Approximate values from a learned model (not first-principles results)

We ran ML-DFT (r2SCAN) on monoclinic Ca15GdZn3Pd13 intermetallic (space group P21/c) and found that its product of resistivity and mean free path is 31.9 ×10⁻¹⁶ Ω m².
When tetragonal palladium aluminum phosphide (Pd7AlP2) (space group I4/mmm) is calculated with ML-DFT (r2SCAN), the product of resistivity and mean free path is 15.7 ×10⁻¹⁶ Ω m².
When orthorhombic Th2Al7 intermetallic (space group Pbam) is calculated with ML-DFT (r2SCAN), the product of resistivity and mean free path is 22.4 ×10⁻¹⁶ Ω m².
When YAg6Al5 (space group Cmmm) is calculated with ML-DFT (r2SCAN), the product of resistivity and mean free path is 16.8 ×10⁻¹⁶ Ω m².
We ran ML-DFT (r2SCAN) on Sc10Co2AgPt3 (space group P4/mnc) and found that its product of resistivity and mean free path is 30.6 ×10⁻¹⁶ Ω m².
We ran ML-DFT (r2SCAN) on MoRh2Zn2 (space group Cmcm) and found that its product of resistivity and mean free path is 13.2 ×10⁻¹⁶ Ω m².
We ran ML-DFT (r2SCAN) on monoclinic La2Co2In intermetallic (space group C2/c) and found that its product of resistivity and mean free path is 37.6 ×10⁻¹⁶ Ω m².
We ran ML-DFT (r2SCAN) on monoclinic Ta6Nb6CuSi2Rh9 (space group C2/m) and found that its product of resistivity and mean free path is 18.5 ×10⁻¹⁶ Ω m².
When orthorhombic BaCaRh intermetallic (space group Pmma) is calculated with ML-DFT (r2SCAN), the product of resistivity and mean free path is 32.2 ×10⁻¹⁶ Ω m².
When tetragonal LaCrGa2Pt2 intermetallic (space group P-42m) is calculated with ML-DFT (r2SCAN), the product of resistivity and mean free path is 19.4 ×10⁻¹⁶ Ω m².
When ZrRh3Ga2 (space group P6mm) is calculated with ML-DFT (r2SCAN), the product of resistivity and mean free path is 16.5 ×10⁻¹⁶ Ω m².
We ran ML-DFT (r2SCAN) on Mg5Ir6Sn (space group Cmmm) and found that its product of resistivity and mean free path is 9.9 ×10⁻¹⁶ Ω m².
When K3Ag2FeCl9 (space group P-3m1) is calculated with ML-r2SCAN+U+rVV10, the product of resistivity and mean free path is 85 ×10⁻¹⁶ Ω m².
When La3Co2Ir4 (space group C2/m) is calculated with ML-DFT (r2SCAN), the product of resistivity and mean free path is 34.4 ×10⁻¹⁶ Ω m².
We ran ML-DFT (r2SCAN) on tetragonal La2SIn2 (space group P4/mbm) and found that its product of resistivity and mean free path is 27.5 ×10⁻¹⁶ Ω m².
When La4Sn3 (space group Pmma) is calculated with ML-DFT (r2SCAN), the product of resistivity and mean free path is 132 ×10⁻¹⁶ Ω m².